Estimates for ideal, clean interfaces

{"compound": "PdSb₂ (110) [Pa3̄] deposited on PdS (101) [P4₂/m]", "method": "ML-predicted r2SCAN+rVV10", "remark": "this method failed a lab check: work of separation", "work of separation [J/m²]": 1.84}
{"compound": "I4/mmm Ba2ZrS4(001) on I41/a BaMoO4(001)", "method": "ML-predicted r2SCAN+rVV10", "work of separation [J/m²]": 0.51}
{"compound": "Pnnm NiSb2(010) on Fm-3m NbC(100)", "method": "ML-predicted r2SCAN+rVV10", "work of separation [J/m²]": 1.01}
{"compound": "PdSb₂ (100) [Pa3̄] deposited on CuMnAs (100) [P4/nmm]", "method": "ML-predicted r2SCAN+rVV10", "work of separation [J/m²]": 1.53}
{"compound": "CuAu (101)/Ta₂O₅ (111) (B-type pentoxide structure)", "method": "ML-predicted r2SCAN+rVV10", "remark": "this method failed a lab check: a work of adhesion's change between two substrates", "work of separation [J/m²]": 0.68}
{"compound": "GdVO₄ (100) [I4₁/amd] deposited on BeSe (111)A [F4̄3m]", "method": "ML-predicted r2SCAN+rVV10", "work of separation [J/m²]": 1.23}
{"compound": "Ru₂Si (010) [Pnma] deposited on KCl (100) [Fm3̄m]", "method": "ML-predicted r2SCAN+rVV10", "remark": "this method failed a lab check: work of separation", "work of separation [J/m²]": 0.49}
{"compound": "Bi (0001) [R3̄m] deposited on ScSe (100) [Fm3̄m]", "method": "ML-predicted r2SCAN+rVV10", "work of separation [J/m²]": 0.6}
{"compound": "TiS₃ (001) [P2₁/m] deposited on Ba₂ZrS₄ (001) [I4/mmm]", "method": "ML-predicted r2SCAN+rVV10", "work of separation [J/m²]": 0.34}
{"compound": "Co₂B (101) [I4/mcm] deposited on In (001) [I4/mmm]", "method": "ML-predicted r2SCAN+rVV10", "work of separation [J/m²]": 2.52}
{"compound": "Nb₅Se₄ (100) [I4/m] deposited on Ag (111) [Fm3̄m]", "method": "ML-predicted r2SCAN+rVV10", "work of separation [J/m²]": 0.66}
{"compound": "Mo₂B (001) [I4/mcm] deposited on BN (100) [F4̄3m]", "method": "ML-predicted r2SCAN+rVV10", "remark": "this method failed a lab check: work of separation", "work of separation [J/m²]": 4.47}
{"compound": "ScSe (100) [Fm3̄m] deposited on La₄Ti₃O₁₂ (101̄4) [R3̄]", "method": "ML-predicted r2SCAN+rVV10", "remark": "this method failed a lab check: work of separation", "work of separation [J/m²]": 1.21}
{"compound": "Ni₂B (110) [I4/mcm] deposited on Ni₃Sn₄ (001) [C2/m]", "method": "ML-predicted r2SCAN+rVV10", "work of separation [J/m²]": 3.16}
{"compound": "TaIr₃ (111) [Pm3̄m] deposited on Mg₃Sb₂ (0001) [P3̄m1]", "method": "ML-predicted r2SCAN+rVV10", "remark": "this method failed a lab check: work of separation", "work of separation [J/m²]": 2.09}
{"compound": "PrPt₂ (100) [Fd3̄m] deposited on Rh (110) [Fm3̄m]", "method": "ML-predicted r2SCAN+rVV10", "work of separation [J/m²]": 4.34}